Surrogate-model predictions

ML-r2SCAN+rVV10 gives C(110) [Fd-3m] grown on MgH2(100) [P42/mnm] an interface separation energy of 3.82 J m⁻².
ML-r2SCAN+rVV10 predicts that LaCu2(0001) [P6/mmm] grown on ZnS(110) [F-43m] (remark: this method failed a lab check: work of separation) has an interface separation energy of 1.25 J m⁻².
ML-r2SCAN+rVV10 predicts that the Bi2O3(−101) (bismite type)–Ta(110) interface (remark: this method failed a lab check: a work of adhesion's change between two substrates) has a work of interfacial separation per unit area of 2.68 J m⁻².
ML-r2SCAN+rVV10 gives ZrW2(111) [Fd-3m] grown on CrSb(0001) [P63/mmc] an interface separation energy of 3.76 J m⁻².
ML-r2SCAN+rVV10 gives Pd13Te3(100) [Fd-3m] grown on PbTe(100) [Fm-3m] (remark: this method failed a lab check: work of separation) an interface separation energy of 1.54 J m⁻².
ML-r2SCAN+rVV10 predicts that HfO2(001) [P42/nmc] grown on Ar(100) [Fm-3m] has an interface separation energy of 0.21 J m⁻².
ML-r2SCAN+rVV10 predicts that CaWO4(001) [I41/a] grown on WO3(001) [P4/nmm] has an interface separation energy of 0.56 J m⁻².
ML-r2SCAN+rVV10 predicts that LiNbO3(11-20) [R3c] grown on BaMg2Bi2(0001) [P-3m1] has an interface separation energy of 0.99 J m⁻².
ML-r2SCAN+rVV10 predicts that Nb3B4(001) [Immm] grown on LiO(0001) [P63/mmc] (remark: this method failed a lab check: work of separation) has an interface separation energy of 6.42 J m⁻².
ML-r2SCAN+rVV10 predicts that Ba3P4(110) [Fdd2] grown on BaTiO3(11-20) [R3m] has an interface separation energy of 1.01 J m⁻².
ML-r2SCAN+rVV10 predicts that CuI(110) [F-43m] grown on LaYO3(100) [Pnma] has an interface separation energy of 0.93 J m⁻².
ML-r2SCAN+rVV10 predicts that CuS2(110) [Pa-3] grown on CuGaSe2(110) [I-42d] (remark: this method failed a lab check: work of separation) has an interface separation energy of 0.73 J m⁻².
ML-r2SCAN+rVV10 gives MnPt(101) [P4/mmm] grown on CoSn2(100) [I4/mcm] an interface separation energy of 2.05 J m⁻².
ML-r2SCAN+rVV10 predicts that CdSnAs2(100) [I-42d] grown on PtGeSe(010) [Pca21] has an interface separation energy of 0.89 J m⁻².
ML-r2SCAN+rVV10 gives ScB2(10-11) [P6/mmm] grown on BaSiO3(001) [P212121] (remark: this method failed a lab check: work of separation) an interface separation energy of 1.35 J m⁻².
ML-r2SCAN+rVV10 gives P63/mmc Er(0001) on Pm-3m MgPd(100) an interface separation energy of 3.5 J m⁻².